| crystal | method | remark | static dielectric constant |
|---|---|---|---|
| amorphous Sn49Si23Zn21Sb7 oxide | ML-r2SCAN | a learned potential made the glass | 11.7 |